Estimates, from a fitted model

Near room temperature, the ML-estimated band gap of CeSb3Zn3 (P6_3/mmc) is 0.13 eV.

Under ambient conditions, Cl2H2KO9V has an ML-estimated Debye temperature of 271 K.

It is well established that the ML-estimated thermal conductivity of Ga2HgTe4 is 0.97 W/(m K).

AgCr2NaO7 (Pnma) (ML-estimated band gap E_g: 1.7 eV)